These calculated values have been blurred a little, so none is exact.

We report the approximate r2SCAN segregation energy (from the interior of Si0.5Ge0.5) for an interstitial Cl atom at the Si0.5Ge0.5-on-Si(111) interface (1.95×10¹⁴ per cm²) (remark: the alloy is an ordered stand-in) as -0.01 eV.
With exchange and correlation described by approximate r2SCAN+rVV10 with HSE06 band edges, the hole barrier from the lower sheet into the upper for a MoSTe/ZrS2 van der Waals heterostructure (remark: unreliable, as it has next to no gap; this method failed a lab check: barrier for holes) is about -1.73 eV.
Approximate r2SCAN+rVV10 with HSE06 band edges predicts the hole barrier from the lower sheet into the upper for a MgI2/CaFI van der Waals heterostructure (remark: this method failed a lab check: barrier for holes) to be about -0.3 eV.
The segregation energy per defect that approximate r2SCAN (VASP, cutoff ev: 450, mesh ang: 32) assigns to a Σ5(310) GB in Co with interstitial B at site 1 is about -2.40 eV.
Approximate r2SCAN predicts the segregation energy per defect for a Σ19(331) rhodium grain boundary containing an interstitial sulfur impurity at site 1 to be about -1.13 eV.
We consider ZrSe2 on WS2, for which the approximate r2SCAN+rVV10 with HSE06 band edges electron barrier from the lower sheet into the upper is -0.8 eV.
